Estimates from a network trained on simulations for known or invented materials (not simulated directly).

We ran ML-r2SCAN+rVV10 on Sn2BiTe4 in R-3m, No. 166 and found that its estimated band gap is 0.0 eV.
We ran ML-r2SCAN meta-GGA on PdAg2Zn5 in P-6m2, No. 187 and found that its estimated band gap is 0.0 eV.
When CsRb3I9Br3 in P312, No. 149 is calculated with ML-r2SCAN meta-GGA, the estimated band gap is 1.7 eV.
When Ra3LaY3O9 in R-3m, No. 166 is calculated with ML-r2SCAN meta-GGA, the estimated band gap is 3.8 eV.
We ran ML-r2SCAN+rVV10 on CsBeUSe3 in Cmcm and found that its estimated band gap is 0.1 eV.
We ran ML-r2SCAN meta-GGA on Na11AgAl4F24 in R3, No. 146 and found that its estimated band gap is 4.4 eV.
We ran ML-r2SCAN+rVV10 on AgAl3As2Te2 in P-4m2, No. 115 and found that its estimated band gap is 1.1 eV.
When V5Cr4Pd in P4/mmm, No. 123 is calculated with ML-r2SCAN meta-GGA, the estimated band gap is 0.0 eV.
When Tl2Cd2ZnS4 in Ibam, No. 72 is calculated with ML-r2SCAN+rVV10, the estimated band gap is 1.7 eV.
We ran ML-r2SCAN meta-GGA on HfZrCu2 in Cm, No. 8 and found that its estimated band gap is 0.0 eV.
We ran ML-r2SCAN meta-GGA on HfTiNi4 in F-43m, No. 216 and found that its estimated band gap is 0.0 eV.
We ran ML-r2SCAN meta-GGA on U6Cu4Te3Ru2O18 in P3 and found that its estimated band gap is 0.0 eV.
We ran ML-r2SCAN meta-GGA on Y3N in P63/mmc and found that its estimated band gap is 0.0 eV.
We ran ML-r2SCAN meta-GGA on Ba2Nb3O7 in P-4m2, No. 115 and found that its estimated band gap is 0.0 eV.
When Sr2AgZn5 in P4_2/m, No. 84 is calculated with ML-r2SCAN meta-GGA, the estimated band gap is 0.0 eV.
When Sr6Ti11Pt3O33 in P21/c is calculated with ML-r2SCAN+U, the estimated band gap is 1.9 eV.